These notes report only estimates from a machine-learned model of what the named methods would give, not calculations or measurements. Some random noise has been added.

Modelling an extra O atom between lattice sites at the Ge(001) face beneath a layer of amorphous Ga2O3 (remark: an idealized interface; a learned potential made the glass) with ML-r2SCAN, one finds that the segregation energy (negative when the best interface site is more stable than a site inside the semiconductor) is -2.7 eV.
Entry for Ga occupying one Si site where In meets Si(111) (remark: an idealized interface): ML-r2SCAN dopant segregation energy = about -0.51 eV.
We report the ML-r2SCAN segregation energy per dopant atom for a single Te atom replacing Ge sitting between the Hf5Si3 (Mn5Si3 type) film and the Ge(001) surface (remark: an idealized interface) as about -2.82 eV.
The value we adopt for the ML-r2SCAN interface segregation energy (lowest-energy interface site minus semiconductor bulk site) of one P atom in place of a host Si atom placed at the Sb-on-Si(001) interface (remark: an idealized interface) is about -0.3 eV.
For reference, the ML-r2SCAN interface segregation energy (referenced to the dopant inside the semiconductor, negative if the best interface site attracts it) for a substitutional Be atom at the interface between ScB2 and Si(001) (remark: an idealized interface) is about -2.24 eV.
At the ML-r2SCAN level, the segregation energy per atom (most stable interface position minus a position inside the semiconductor) for the Co/Si(001) interface with Be on the Si sublattice (remark: an idealized interface) is about -1.83 eV.
If you need the segregation energy per dopant atom for one Be atom in place of a host Si atom at the interface between Eu and Si(001) (remark: an idealized interface), ML-r2SCAN gives -2.6 eV.
The short answer is that the ML-r2SCAN interfacial segregation energy (energy at the preferred interface site, taking the semiconductor interior as zero) for a substitutional S atom at the interface between amorphous HfO2 and Ge(001) (remark: an idealized interface; a learned potential made the glass) is -0.7 eV.
Density functional theory with ML-r2SCAN puts the segregation energy for a single Cr interstitial at the interface of Rh2Si on Si(111) (remark: an idealized interface) at -1.9 eV.
The short answer is that the ML-r2SCAN interfacial segregation energy (energy at the preferred interface site, taking the semiconductor interior as zero) for the As-on-Si substitution where Sb meets Si(001) (remark: an idealized interface) is -0.1 eV.
For a system consisting of one Mn atom in an interstitial position located at the SiGe(110)/Pd3Sn boundary (remark: an idealized interface), the ML-r2SCAN interfacial segregation energy is -1.7 eV.
Going by ML-r2SCAN, the interfacial dopant segregation energy for the Au_i defect at the interface that Si(001) forms with HfRh (remark: an idealized interface) should be -2.5 eV.
Question: For Hf2Cu on Si(110) with interstitial Cl at the interface (remark: an idealized interface), what is the interface segregation energy (referenced to the dopant inside the semiconductor, negative if the best interface site attracts it) in ML-r2SCAN? Answer: -4.1 eV.
We consider interstitial B at the interface between VN (rock salt) and Si(110) (remark: an idealized interface), for which the ML-r2SCAN interface segregation energy (lowest-energy interface site minus semiconductor bulk site) is about -3.3 eV.
[ML-r2SCAN] The segregation energy for the Zr_i defect at the interface that Si(111) forms with RhGa (remark: an idealized interface) is -2.9 eV.
